ML estimates for possibly hypothetical materials

At the ML-r2SCAN level, Y₅Mg₄Hf (P4/mmm, No. 123) shows a 550 nm reflectance of 52.3 %. At the ML-r2SCAN level, ZrAl6MoC5N2 (P1) (at 300 K) shows a coherences' conductivity κC as a percentage of total lattice thermal conductivity of 0.7. At the ML-r²SCAN shifted to the HSE06 gap level, LaScTeO₆ (P312, No. 149) shows an E_onset (direct absorption, α = 1/μm) of 5.51 eV. According to ML-r²SCAN+rVV10 with HSE06 band edges, monoclinic NbAs₂(201̄) on trigonal BaMg₂As₂(0001) (remark: this method failed a lab check) has a p-type Schottky barrier of 0.66 eV. According to ML-r2SCAN, LaVTeS₂ (P1̄, No. 2) has an energy distance to the next-lowest conduction band with the same spin orientation of 0.08 eV. According to ML-r2SCAN, Zr₃ZnN₂ (P6₃/mmc, No. 194) has a free-carrier plasma energy without interband screening of 3.05 eV. According to ML-r2SCAN, KW₆Te₈ (R3̄, No. 148) has a hyperbolic window width of 0.000 eV. At the ML-r2SCAN level, ScRhTeO₆ (P3̄1c, No. 163) shows a m* of holes parallel to the (001) plane of 5.2 m0. At the ML-r2SCAN level, Y2RuRh (Fm-3m) shows a bulk resistivity × electron mean free path of 11.1 ×10⁻¹⁶ Ω m². According to ML-r²SCAN+rVV10, HgMoO₂(SnO₃)₂ (C2/m, No. 12) has a cohesion energy of 4.67 eV/atom. At the ML-r²SCAN+rVV10 shifted to the HSE06 gap level, SiAs₂Te₄ (Pnma, No. 62) shows a refractive index extrapolated to infinite wavelength of 4.75. At the ML-r²SCAN + SOC level, Rb₃Lu(SeH)₆ (R3̄c, No. 167) shows a conduction band spin-splitting energy of 0.0 meV. At the ML-r2SCAN level, LaAu₂In₄ (Pnma, No. 62) shows an interband ε2 at 0.75 eV of 50.9. At the ML-HSE06 level, In₄GeP₂Se (I4̄2m, No. 121) shows an estimated lowest direct bandgap of 0.81 eV. According to ML-r²SCAN+rVV10, BaCuLaTe₂Se (Cmcm, No. 63) has a cohesive energy Ec including the spin-orbit interaction of 4.58 eV/atom. According to ML-r2SCAN, Li₂(NH₃)Te (C2/m, No. 12) has a lattice vibrational free energy at 200 K of 143.2 meV/atom. According to ML-r2SCAN, LaAgGa (P-6m2) has an interband ε2 at 1.5 eV of 25.9. At the ML-r²SCAN+U level, Ca₈PbZnFe₆Si₁₆O₄₈ (C2, No. 5) shows a magnetization of 0.092 T. According to ML-r²SCAN+rVV10, CdGa2Se2S2 (R-3m) has a shear sound velocity of 1.99 km s⁻¹. At the ML-r2SCAN level, BaMg₁₀Zn₂Ga₁₁Co₄ (Cm, No. 8) shows a product of resistivity and electron mean free path along the most favourable axis of 21.4 ×10⁻¹⁶ Ω m². According to ML-r2SCAN, LaTi₄Cu₂ (Pmmn, No. 59) has a cohesion energy of 4.39 eV/atom. At the ML-LDA level, Cr₄ZnGe₇ (I4̄m2, No. 119) shows a V/N of 13.7 Å³ per atom. According to ML-r²SCAN+U, CuFeGa4O8 (I-4m2) has a spin polarisation P(EF) of -59 %. According to ML-r2SCAN, K₂PtSe₂ (Cmc2₁, No. 36) (temp. 300 K) has a lattice thermal diffusivity of 1.42 mm²/s.